Surrogate-model predictions

## Cmcm ZrSi2(010) on Pnma SrH2(100)
ML-r²SCAN+rVV10 results
remark: this method failed a lab check: work of separation
interfacial work of separation: 1.97 J m⁻²

## Fd-3m YPt2(110) on top of Fm-3m BaF2(110)
ML-r²SCAN+rVV10 results
remark: this method failed a lab check: work of separation
interfacial work of separation: 1.37 J m⁻²

## P63mc MoN(10-10) on P4/nmm NdOBr(001)
ML-r²SCAN+rVV10 results
remark: this method failed a lab check: work of separation
interfacial work of separation: 0.52 J m⁻²

## Pm-3m YbIn(111) on top of Pnnm CrB4(001)
ML-r²SCAN+rVV10 results
interfacial work of separation: 2.75 J m⁻²

## Fm-3m YH2(110) on top of Pnma CaTiO3(100)
ML-r²SCAN+rVV10 results
remark: this method failed a lab check: work of separation
interfacial work of separation: 1.86 J m⁻²

## Fm-3m LaP(100) on top of F-43m InSb(100)
ML-r²SCAN+rVV10 results
interfacial work of separation: 0.72 J m⁻²

## Pm-3m YZn(100) on Pm-3m CsPbCl3(100)
ML-r²SCAN+rVV10 results
remark: this method failed a lab check: work of separation
interfacial work of separation: 1.73 J m⁻²

## interface between TiN(001) and Sc-terminated ScB2(0001) (aluminium diboride structure)
ML-r²SCAN+rVV10 results
remark: this method has passed no lab check, and failed one on pairs that react
interfacial work of separation: 2.04 J m⁻²

## Cmcm YGe3(010) on top of Fd-3m LaRu2(100)
ML-r²SCAN+rVV10 results
interfacial work of separation: 3.69 J m⁻²

## Cd(0001) on Na2O(111) (antifluorite structure)
ML-r²SCAN+rVV10 results
remark: this method failed a lab check: a work of adhesion's change between two substrates
interfacial work of separation: 0.49 J m⁻²

## Fm-3m ZrB12(100) on top of R-3 MgTiO3(01-12)
ML-r²SCAN+rVV10 results
remark: this method failed a lab check: work of separation
interfacial work of separation: 2.37 J m⁻²

## P6_3mc InN(11-20) on top of I4/mmm Ba2ZrO4(001)
ML-r²SCAN+rVV10 results
interfacial work of separation: 1.74 J m⁻²

## interface between Cu(001) and CaF2(110) (fluorite structure)
ML-r²SCAN+rVV10 results
remark: this method failed a lab check: a work of adhesion's change between two substrates
interfacial work of separation: 0.53 J m⁻²

## I4_1md NbAs(001) on top of Pnma PdSi(101)
ML-r²SCAN+rVV10 results
interfacial work of separation: 3.9 J m⁻²

## Pmc2_1 AlInN2(110) [wurtzite (10-10)] on top of Cmcm BaPdS2(010)
ML-r²SCAN+rVV10 results
interfacial work of separation: 1.64 J m⁻²

## R-3m KLaS2(10-14) on top of P4/nmm CaHBr(001)
ML-r²SCAN+rVV10 results
interfacial work of separation: 0.23 J m⁻²

## P2_13 RuSi(100) on top of I-42d AgInTe2(001)
ML-r²SCAN+rVV10 results
interfacial work of separation: 1.72 J m⁻²

## R-3m LaCuO2(01-12) on top of R-3m Ba3Nb2O8(01-12)
ML-r²SCAN+rVV10 results
interfacial work of separation: 1.13 J m⁻²

## P4/mmm CoPt(101) on top of C2/c Ta2O5(110)
ML-r²SCAN+rVV10 results
remark: this method failed a lab check: work of separation
interfacial work of separation: 1.01 J m⁻²

## Pmmn Cu3Ge(001) on top of Fm-3m Au(100)
ML-r²SCAN+rVV10 results
interfacial work of separation: 2.31 J m⁻²

## Fd-3m LiGa(100) on Pm-3n Nb3Te(110)
ML-r²SCAN+rVV10 results
interfacial work of separation: 3.32 J m⁻²

## Cmce Ga(001) on top of P6_3/mmc Mg(0001)
ML-r²SCAN+rVV10 results
interfacial work of separation: 1.36 J m⁻²

## P4_2/mnm IrO2(110) on top of Pbcm TlF(001)
ML-r²SCAN+rVV10 results
remark: this method failed a lab check: work of separation
interfacial work of separation: 1.01 J m⁻²

## Pm-3n W(100) on top of I-43d Cu15Si4(100)
ML-r²SCAN+rVV10 results
interfacial work of separation: 4.39 J m⁻²

## I4/mcm CuAl2(101) on top of Fm-3m Pt(110)
ML-r²SCAN+rVV10 results
interfacial work of separation: 5.04 J m⁻²

## F-43m AlP(111)B on P63/mmc SrCuAs(0001)
ML-r²SCAN+rVV10 results
interfacial work of separation: 1.07 J m⁻²

## interface between TiN(001) and OsO2(101) (rutile structure)
ML-r²SCAN+rVV10 results
remark: this method has passed no lab check, and failed one on pairs that react
interfacial work of separation: 2.57 J m⁻²

## Fd-3m Si(110) on top of Fm-3m CeO2(110)
ML-r²SCAN+rVV10 results
interfacial work of separation: 2.59 J m⁻²

## Pna2_1 MgGeN2(010) on top of P-43m Cu3NbS4(110)
ML-r²SCAN+rVV10 results
interfacial work of separation: 0.93 J m⁻²

## Pmn21 Cu3AsS4(010) on Fddd RuAl2(111)
ML-r²SCAN+rVV10 results
interfacial work of separation: 2.24 J m⁻²

## P6/mmm LaCu2(0001) on top of P6/mmm HfB2(10-11)
ML-r²SCAN+rVV10 results
interfacial work of separation: 3.23 J m⁻²

## I41md NbP(101) on Pm-3m NiAl(110)
ML-r²SCAN+rVV10 results
interfacial work of separation: 2.79 J m⁻²